In$_{0.3125}$Al$_{0.5}$Ga$_{0.1875}$As/Al$_{0.875}$Ga$_{0.125}$As$_{0.4375}$Sb$_{0.5625}$ heterojunction, (001) orientation, at the in-plane lattice constant of InP by ML-HSE06 + spin-orbit coupling (remark: this method failed a lab check) → CBO (Al$_{0.875}$Ga$_{0.125}$As$_{0.4375}$Sb$_{0.5625}$ − In$_{0.3125}$Al$_{0.5}$Ga$_{0.1875}$As) 0.42 eV
Ga$_{0.875}$In$_{0.125}$As/Ge$_{0.125}$Si$_{0.875}$ heterojunction, (110) orientation, at the in-plane lattice constant of GaAs by ML-HSE06 + spin-orbit coupling (remark: this method failed a lab check) → CBO (Si$_{0.875}$Ge$_{0.125}$ − In$_{0.125}$Ga$_{0.875}$As) -0.23 eV
Ge/Hg0.3125Zn0.6875S0.5625Se0.4375 on MgS(110) by ML-HSE06 + spin-orbit coupling (remark: this method failed a lab check) → CBO (Hg$_{0.3125}$Zn$_{0.6875}$S$_{0.5625}$Se$_{0.4375}$ − Ge) -0.39 eV
In$_{0.625}$Al$_{0.375}$As$_{0.9375}$Sb$_{0.0625}$/Al$_{0.5}$In$_{0.5}$As heterojunction, (001) orientation, at the in-plane lattice constant of InAs by ML-HSE06 + spin-orbit coupling (remark: this method failed a lab check) → CBO (In$_{0.5}$Al$_{0.5}$As − In$_{0.625}$Al$_{0.375}$As$_{0.9375}$Sb$_{0.0625}$) 0.19 eV
InP$_{0.3125}$As$_{0.6875}$/Ga$_{0.0625}$In$_{0.9375}$As heterojunction, (001) orientation, at the in-plane lattice constant of InP by ML-HSE06 + spin-orbit coupling (remark: this method failed a lab check) → CBO (In$_{0.9375}$Ga$_{0.0625}$As − InAs$_{0.6875}$P$_{0.3125}$) -0.15 eV
Al$_{0.3125}$In$_{0.6875}$As/GaSb heterojunction, (001) orientation, at the in-plane lattice constant of In$_{0.875}$Al$_{0.125}$P by ML-HSE06 + spin-orbit coupling (remark: this method failed a lab check) → CBO (GaSb − In$_{0.6875}$Al$_{0.3125}$As) 0.58 eV
Cd$_{0.625}$Zn$_{0.375}$S/In$_{0.625}$Al$_{0.375}$As$_{0.8125}$Sb$_{0.1875}$ heterojunction, (110) orientation, at the in-plane lattice constant of InAs by ML-HSE06 + spin-orbit coupling (remark: this method failed a lab check) → CBO (In$_{0.625}$Al$_{0.375}$As$_{0.8125}$Sb$_{0.1875}$ − Zn$_{0.375}$Cd$_{0.625}$S) 0.22 eV
ZnSe/Ga$_{0.3125}$In$_{0.6875}$P heterojunction, (001) orientation, at the in-plane lattice constant of GaAs by ML-HSE06 + spin-orbit coupling (remark: this method failed a lab check) → CBO (In$_{0.6875}$Ga$_{0.3125}$P − ZnSe) -0.17 eV